formula  symmetry  system  method  remark  result
NaHoO2  R-3m  -  ML-DD-r2SCANH  4f levels left out  estimated energy gap 7.4 eV
VFeSb(110) (F-43m) with a Mg(10-10) (P6_3/mmc) overlayer  -  -  ML-r2SCAN+rVV10 with HSE06 band edges  this method failed a lab check  n-type barrier height 0.6 eV
GdAlO3(001) (Pnma)/WS2(0001) (P6_3/mmc) stack  -  -  ML-r2SCAN+rVV10  this method failed a lab check  work of separation W_sep 0.4 J m⁻²
Fm-3m Co2FeAl(110) on I41/amd CaCrO4(101)  -  -  ML-r2SCAN+rVV10  this method failed a lab check  work of separation W_sep 1.1 J m⁻²
Al8SbAs7  F-43m  Al migration by the interstitial mechanism, charge: 3, path: the easiest  ML-HSE06 on a learned potential's paths  -  migration energy 1.1 eV
Ta-doped SiO2 glass (18 cation % Ta)  -  -  ML-DFT (r2SCAN)  a learned potential made the glass  E_form -2.9 eV/atom
Al0.3125In0.6875P–Al0.5625Ga0.4375As0.6875Sb0.3125 heterointerface (substrate: GaAs(110))  -  -  ML-HSE06 with spin–orbit coupling  this method failed a lab check  ΔEv (In0.6875Al0.3125P relative to Al0.5625Ga0.4375As0.6875Sb0.3125) -0.8 eV
lutetium tin bismuth oxide (LuSn4Bi3O14)  P1, #1  -  ML-r2SCANh  -  electronic part of the relative permittivity (εel) 4.8
Sc5PAs4  I4/m, #87  -  ML-DFT (r2SCAN)  -  rigidity modulus 62 GPa
ZnInGaAsPS  Cm  (010) surface  ML-r2SCAN+rVV10  -  ionization potential 5.5 eV
magnesium titanium niobium nitride (Mg4Ti3NbN8)  R-3m, #166  -  ML-hybrid DFT (HSE06)  -  estimated energy gap 0.0 eV
intermetallic Tb5NiBi5  Imm2, #44  -  ML-DFT (r2SCAN)  4f levels left out  estimated energy gap 0.0 eV
intermetallic CaAlPtZn  Amm2, #38  -  ML-DFT (r2SCAN)  -  Drude plasma energy ħΩ_p 4.8 eV
copper palladium oxide (CuPdO4)  Cmmm, #65  neutral O vacancy, O-rich regime  ML-DFT (r2SCAN)  -  formation enthalpy 0.6 eV
zirconium protactinium antimonide (Zr3Pa4Sb2)  C2, #5  (010) slab  ML-DFT (r2SCAN)  -  γ_surf 1.4 J m⁻²
Lu2Si2O7  C2/c  (31-1) surface  an ML model of the study of adsorption in HSE06 (starting from r2SCAN's structures)  -  HSE06 adsorption energy of H2O -1.2 eV
Li2PdO2(001) (Immm) on SiGe(110) (F-43m)  -  -  ML-r2SCAN+rVV10 with HSE06 band edges  -  ΔEv (Li2PdO2 relative to SiGe) -1.4 eV
Ce(001) on top of α-cristobalite-type SiO2(101)  -  -  ML-r2SCAN+rVV10 with HSE06 band edges  -  n-type barrier height 2.4 eV
C12H19BiMg2O4S  Pc  -  ML-r2SCAN+rVV10  -  CBM effective mass 4 m_e
Pb0.5Sr0.5SnO3–SrHfO3 heterointerface (substrate: NdGaO3(001))  -  -  an ML model of a dielectric-dependent hybrid with spin–orbit coupling  this method failed a lab check  ΔEc (SrHfO3 relative to Sr0.5Pb0.5SnO3) 1.9 eV
K2Zn2PdO4  P42/m  -  ML-DFT (r2SCAN)  -  electronic part of the relative permittivity (εel) 4.1
(02-21)-oriented Ti3Mo2B4C4 surface  R-3m, #166  -  ML-DFT-PBEsol  -  workfunction 4.3 eV
scandium indium carbide (Sc6In2C)  Fm-3m, #225  -  ML-DFT (r2SCAN)  -  rigidity modulus 55 GPa
La2O3(01-11) (P-3m1)/AgGaTe2(110) (I-42d) stack  -  -  ML-r2SCAN+rVV10  this method failed a lab check  work of separation W_sep 0.7 J m⁻²